Machine-learning estimates, not calculations

{"formula": "Pm-3m LaSn3(100)/Pnma Cr3C2(001)", "xc": "ML-predicted r2SCAN+rVV10", "work of separation [J/m^2]": 2.76}
{"formula": "Ru(0001)/Mo2N(100)", "xc": "ML-predicted r2SCAN+rVV10", "remark": "this method has passed no lab check, and failed one on pairs that react", "work of separation [J/m^2]": 4.32}
{"formula": "Pnma HfSi(001)/Cmcm YSi(111)", "xc": "ML-predicted r2SCAN+rVV10", "work of separation [J/m^2]": 2.1}
{"formula": "Im-3m Cr(111)/P6/mmm LaGa2(0001)", "xc": "ML-predicted r2SCAN+rVV10", "work of separation [J/m^2]": 3.73}
{"formula": "P42/mnm RuIn3(001)/P63mc CdS(11-20)", "xc": "ML-predicted r2SCAN+rVV10", "work of separation [J/m^2]": 1.45}
{"formula": "R-3 Mo3Te4(10-11) on Fd-3m Lu2Ti2O7(100)", "xc": "ML-predicted r2SCAN+rVV10", "remark": "this method failed a lab check: work of separation", "work of separation [J/m^2]": 0.92}
{"formula": "La(111)/PtSi(210)", "xc": "ML-predicted r2SCAN+rVV10", "remark": "this method has passed no lab check, and failed one on pairs that react", "work of separation [J/m^2]": 3.07}
{"formula": "Fm-3m AgCl(100)/Fm-3m PbTe(110)", "xc": "ML-predicted r2SCAN+rVV10", "work of separation [J/m^2]": 0.55}
{"formula": "Fm-3m Pb(110)/I41/amd Zr9S2(101)", "xc": "ML-predicted r2SCAN+rVV10", "work of separation [J/m^2]": 2.4}
{"formula": "Fm-3m Co2MnSi(110)/Fm-3m KH(110)", "xc": "ML-predicted r2SCAN+rVV10", "remark": "this method failed a lab check: work of separation", "work of separation [J/m^2]": 1.25}
{"formula": "Pnma Nb2C(100)/P4/mmm TlAlF4(001)", "xc": "ML-predicted r2SCAN+rVV10", "remark": "this method failed a lab check: work of separation", "work of separation [J/m^2]": 1.01}
{"formula": "Fm-3m Au(110)/Fm-3m Li2Te(110)", "xc": "ML-predicted r2SCAN+rVV10", "remark": "this method failed a lab check: work of separation", "work of separation [J/m^2]": 1.1}
{"formula": "P6/mmm SrPd5(10-10)/P-6m2 WC(11-20)", "xc": "ML-predicted r2SCAN+rVV10", "work of separation [J/m^2]": 3.96}
{"formula": "Cmcm ScSi(001)/Pm-3m SrTiO3(100)", "xc": "ML-predicted r2SCAN+rVV10", "remark": "this method failed a lab check: work of separation", "work of separation [J/m^2]": 1.55}
{"formula": "Pna21 MgSiN2(100)/Pnna BiTaO4(110)", "xc": "ML-predicted r2SCAN+rVV10", "work of separation [J/m^2]": 2.49}
{"formula": "Fm-3m LiBr(110)/Fm-3m RbI(100)", "xc": "ML-predicted r2SCAN+rVV10", "work of separation [J/m^2]": 0.21}